Surrogate-model predictions

{"formula": "4H-SiC", "sg": "P6₃mc, No. 186", "case": "defect pair of a scandium atom occupying a silicon lattice site and a beryllium atom occupying a carbon lattice site (Sc_Si–Be_C)", "xc": "surrogate hybrid DFT (HSE06)", "remark": "shallow levels aren't counted", "charge-state transition level (1-/2-) referenced to the VBM [eV]": 1.97}